These notes report only estimates from a machine-learned model of what the named methods would give, not calculations or measurements. Some random noise has been added.

With the ML-DFT-HSE06 functional, the binding energy (positive if they attract) (between neutral defects) for As replacing O adjacent to As replacing O in tetragonal SrTiO3 works out to 2.79 eV.
In this work, the E_bind (neutral pair from neutral constituents, isolated defects minus complex) for the (Ti_i–As_O) defect complex in monoclinic HfO2 (P2_1/c) at the ML-DFT-HSE06 level is 3.90 eV.
With the ML-DFT-HSE06 functional, the binding energy (isolated defects minus complex) for neutral pair from neutral constituents for Fe on Hf's site next to interstitial Sc in HfO2 (Pca21) works out to 7.5 eV.
In the case of one phosphorus atom in place of a host Se atom in the first coordination shell of substitutional palladium on the Mo site in single-layer MoSe2 (remark: all defects neutral), the binding energy from ML-DFT-HSE06 is 0.8 eV.
The value we adopt for the ML-DFT-HSE06 E_b (neutral defects, energy released on pairing) of Na_i–Na_Y in cubic Y2O3 (No. 206) is 5.4 eV.
The table lists the ML-DFT-HSE06 binding energy Eb (energy released on pairing) for neutral pair from neutral constituents for a defect pair of Nb at an interstitial site and substitutional As on the Sn site in α-SnO as 0.9 eV.
Applied to a vacancy of In next to F on P's site in zinc-blende InP (F-43m), ML-DFT-HSE06 gives the binding energy (positive if they attract) (between neutral defects) as 2.5 eV.
Note on the W_i-S_O associate in alpha-Al2O3: association energy (positive means attraction) for neutral pair from neutral constituents with ML-DFT-HSE06 is 0.3 eV.
For a system consisting of the N_i-V_O associate in HfZrO4 (Pc, an ordered alloy), the ML-DFT-HSE06 binding energy Eb (neutral defects, > 0 is attractive) is 7.0 eV.
For the (Zr_{Mg}–Pd_{i}) defect complex in B1 magnesia, we find the ML-DFT-HSE06 binding energy of the complex for neutral defects (positive if bound) to be 2.2 eV.
We consider a Ge vacancy adjacent to Au at an interstitial site in α-quartz germania, for which the ML-DFT-HSE06 binding energy (positive if they attract) (between neutral defects) is 5.8 eV.
The ML-DFT-HSE06 pair binding energy for neutral defects (positive if bound) for Cd on Sc's site next to Re on Sc's site in cubic Sc2O3 (Ia-3) is 1.6 eV.
